# Values estimated by a neural network (not simulated directly)

orthorhombic HfZr12Zn5In2Rh6 (Immm) was studied in ML-DFT-r2SCAN, where its predicted band gap equals 0.0 eV.